Predictions of a model fitted to DFT for possibly hypothetical materials.

Calculations on amorphous Si0.471C0.207N0.322:H (13 at.% H, 2.303 g/cm3) with ML-r²SCAN+rVV10 (remark: a learned potential made the glass) yield a Young's modulus of 157 GPa.